Surrogate-model predictions

Crystal & Symmetry & Case & Theory & Remark & Result \\
\hline
alpha-SnO & P4/nmm & Sc_Sn substitutional defect with one Ti atom in place of a host Sn atom as its nearest neighbour & ML-HSE06 & - & binding energy of the neutral pair 0.06 eV \\
crystalline InGaZnO4, with Ga and Zn ordered in rows & - & Ca on In's site next to a vacancy of In & ML-HSE06 & shallow levels aren't counted & thermodynamic charge transition level (-3/-4) from the valence band 2.09 eV \\
rhombohedral LaAlO3 & - & antimony atom occupying a lanthanum site next to an iron interstitial & ML-HSE06 & - & energy released by the reaction Sb_La(+2) + Fe_i(+3) → Sb_La–Fe_i(+5) -0.43 eV \\
bulk 2H-WSe2 & - & N on Se's site next to Sn on W's site & estimated HSE06 & shallow levels aren't counted & -2/-3 level, VBM-referenced 1.22 eV \\